Estimated by a model fitted to DFT

Pm-3m Ti3AlC(100) on Fd-3m NdMg2(100) was studied in estimated r2SCAN+rVV10, where its work of separation equals 2.42 J/m². WC(11-20) (P-6m2) deposited on Ba<sub>2</sub>OTe(001) (P4/nmm) was studied in estimated r2SCAN+rVV10 (remark: this method failed a lab check: work of separation), where its work of separation equals 1.43 J/m². Within estimated r2SCAN+rVV10, Ni<sub>3</sub>Sn<sub>4</sub>(100) (C2/m) deposited on ZrRh<sub>3</sub>(100) (Pm-3m) is found to have a work of separation of 3.73 J/m². Within estimated r2SCAN+rVV10, a film of Ga(010) on B-type pentoxide-structured Nb<sub>2</sub>O<sub>5</sub>(100) (remark: this method failed a lab check: a work of adhesion's change between two substrates) is found to have a work of separation of 0.74 J/m². CaCrO<sub>4</sub>(100) (I4<sub>1</sub>/amd) deposited on CdSe(110) (F-43m) was studied in estimated r2SCAN+rVV10, where its work of separation equals 0.52 J/m². Within estimated r2SCAN+rVV10, a film of Ti(0001) on B-terminated rhenium diboride-structured ReB<sub>2</sub>(0001) (remark: this method has passed no lab check, and failed one on pairs that react) is found to have a work of separation of 7.3 J/m². NdZn(110) (Pm-3m) deposited on WSe<sub>2</sub>(0001) (P6<sub>3</sub>/mmc) was studied in estimated r2SCAN+rVV10 (remark: this method failed a lab check: work of separation), where its work of separation equals 0.91 J/m². Within estimated r2SCAN+rVV10, rhombohedral LiCoO2(10-14) on top of tetragonal Cu2ZnSnSe4(100) is found to have a work of separation of 0.38 J/m². Within estimated r2SCAN+rVV10, PbClF(001) (P4/nmm) deposited on PtP<sub>2</sub>(100) (Pa-3) is found to have a work of separation of 0.71 J/m². Within estimated r2SCAN+rVV10, YB<sub>12</sub>(111) (Fm-3m) deposited on CdTe(100) (F-43m) (remark: this method failed a lab check: work of separation) is found to have a work of separation of 1.37 J/m². Within estimated r2SCAN+rVV10, Rb<sub>2</sub>SnCl<sub>6</sub>(111) (Fm-3m) deposited on RbLuS<sub>2</sub>(0001) (R-3m) is found to have a work of separation of 0.23 J/m². Pm-3m Ni3Si(100) on P42/mnm MgF2(100) was studied in estimated r2SCAN+rVV10 (remark: this method failed a lab check: work of separation), where its work of separation equals 0.57 J/m².